Surrogate-model predictions

According to ML-estimated HSE06, migration of interstitial cobalt in HfO2 (space group Pca21) (polar orthorhombic, charge +1) has a kinetic barrier to long-range diffusion of 1.97 eV.